Properties predicted by machine learning for possibly hypothetical materials (not calculations)

With ML-r2SCAN, we obtain for tetragonal LaPt3Si(102) surface in P4mm a surface energy σ of 1.30 J m-2.